Machine-learning estimates, not calculations

Pt2Si(101) with a TaRu(111) overlayer | ML-r2SCAN+rVV10 | work of separation: 3.78 J/m²
Mo3Si(110) with a LiGa(110) overlayer | ML-r2SCAN+rVV10 | work of separation: 3.17 J/m²
MgSe(100) with a V(110) overlayer | ML-r2SCAN+rVV10 (remark: this method failed a lab check: work of separation) | work of separation: 1.67 J/m²
P63/mmc Re(10-11) on P63/mmc Ti2AlC(0001) | ML-r2SCAN+rVV10 | work of separation: 5.75 J/m²